Approximate values: calculated results with some random noise added.

Checked the approximate HSE06+SOC E_seg relative to the bulk for sample 10 of silicon contacted by amorphous Ti0.50Si0.50 with the Si atom at site 1 of plane 1 (adjacent to 1 Ti and 4 Si) replaced by In and got -0.82 eV.
The work per unit area to rigidly separate the interface obtained with approximate r2SCAN+rVV10 for single-layer SnSe2 supported on Al(111) (remark: the sheet didn't stay whole) is about 4.0 J/m^2.
Approximate r2SCAN+rVV10 with HSE06 band edges ΔEv (Ga2Se3 relative to YF3) for a monoclinic Ga2Se3(010)/orthorhombic YF3(010) junction: 4.95 eV.
The entry for C on S's site next to Mo on W's site in 2H-WS2 (P63/mmc) records the approximate HSE06 hybrid DFT binding energy of the complex for Fermi level in the middle of the gap (isolated defects minus complex) as about 0.23 eV.
The approximate HSE06 hybrid DFT result for the metastable (-1/-2) charge transition level below the CBM of an O_i-O_i pair in monoclinic ZrO2 (P2_1/c) is about 3.67 eV.
Turning to Ag migration by the vacancy mechanism in Mo (Im-3m, bcc, on Mo's site, paired with a vacancy of Mo), the approximate r2SCAN meta-GGA diffusion activation energy amounts to about 3.95 eV.
Approximate HSE06 hybrid DFT predicts the (+3/0) charge transition level above the VBM for N on O's site next to interstitial H in cubic Sc2O3 (Ia-3) to be about 1.37 eV.
The approximate HSE06 hybrid DFT value of the binding energy of the complex for (Ba_Hf–N_O)^+3 from Ba_Hf^0 + N_O^+3 (isolated defects minus complex) for a Ba_Hf-N_O pair in monoclinic HfO2 (P2_1/c) (remark: the host may rearrange around Ba_Hf–N_O(+3); the host may rearrange around Ba_Hf(0); the host may rearrange around N_O(+3)) is 3.5 eV.
For Ag(001)/orthorhombic perovskite-structured CaTiO3(100) (remark: this method failed a lab check: a work of adhesion's change between two substrates), the interfacial work of separation expected from approximate r2SCAN+rVV10 is 0.65 J/m^2.
The entry for crystalline TiWN2 on amorphous HfO2 with 2 O/nm² between them (remark: a learned potential made the glass) records the approximate r2SCAN meta-GGA unrelaxed Wad as 3.62 J/m^2.
With exchange and correlation described by approximate r2SCAN with HSE06 band edges, the hole Schottky barrier for MoSi2 on an InGaP2(110) substrate (remark: this method failed a lab check: a barrier's change between two contacts on one III–V crystal; this method failed a lab check: a barrier's change between two nitrides or other such compounds on Si or Ge) is about 1.27 eV.
For the migration energy barrier along the [0 0 1] direction of He_i diffusion in orthorhombic Si2N2O (neutral charge state), approximate HSE06 hybrid DFT yields 0.10 eV.
The ΔEc (HfSiO4 relative to TiO2) obtained with approximate r2SCAN+rVV10 with HSE06 band edges for I41/amd HfSiO4(100) on P42/mnm TiO2(110) is 2.0 eV.
For a cubic Si(111)/SiO2(101) (P4_12_12) junction, approximate r2SCAN+rVV10 with HSE06 band edges gives the ΔEv (Si relative to SiO2) as about 4.14 eV.
Evaluating the ΔEv (In0.5625Ga0.4375Sb relative to In0.875Al0.125Sb) for the InxGa1−xSb (x = 0.5625)/InxAl1−xSb (x = 0.875) interface, (001) orientation, at the in-plane lattice constant of InAs0.3125Sb0.6875 with approximate HSE06+SOC gives 0.16 eV.
The approximate r2SCAN (VASP, relaxed) functional places the change in n-type Schottky barrier height for substitutional Al on Si site 1 (2 Ge and 2 Si neighbors) in layer 4 of the a-Ti0.50(Si,Ge)0.50/Si0.5Ge0.5 interface (sample 17) at about 0.84 eV.
Approximate r2SCAN meta-GGA predicts the metastable (0/-1) charge transition level above the VBM for the H_i defect in ferroelectric orthorhombic HfO2 to be about 1.84 eV.
